Output of a DFT surrogate for real and hypothetical materials (not calculations).

formula; space group; theory; remark; result
I4/mmm In(101) on R3m InSe(0001); -; ML-r2SCAN+rVV10 with HSE06 band edges; this method failed a lab check; Ec − EF at the interface -0.29 eV
Ca6Mg2AsP3O2; No. 6; ML-HSE06 with spin-orbit coupling where it matters, averaged at 300 K, over all directions; -; direction-averaged hole mass from HSE06 0.53 m₀
amorphous Bi0.52Pb0.33Te0.15O1.41; -; ML-r2SCAN+rVV10; a learned potential made the glass; ρ 7.88 g/cm3
LaNiSi; No. 109; ML-r²SCAN; without LO-TO splitting; highest phonon wavenumber at q = 0 (without LO–TO splitting) 307 cm-1